formula  space group  theory  C<sub>11</sub> [GPa]
Gd<sub>2</sub>O<sub>2</sub>Se  P-3m1  ML-r2SCAN meta-GGA  189
Ba<sub>3</sub>GaSb<sub>3</sub>  Cmce  ML-r2SCAN+rVV10  60
HoPdGa<sub>5</sub>  P4/mmm  ML-r2SCAN meta-GGA  163
RaB<sub>2</sub>Se<sub>4</sub>  Cccm  ML-r2SCAN+rVV10  93